Estimates, from a fitted model

Columns: ML-estimated atomic volume [Å³/atom]; ML-estimated thermal conductivity κ [W m⁻¹ K⁻¹]
Li2Ga3S2N23, 15.0 2.68
Ga3SiO, 17.0 16.0
SrC6O5Br2H4, 13.3 1.56
Pn-3m EuSc3Cu2O8, 11.5 4.73
PrBi5BrO11, 16.7 0.84
Bi3SbO6, 16.6 1.08
MnCo6Ge6, 13.0 10.6
Ag5BH5NClF4, 13.0 0.61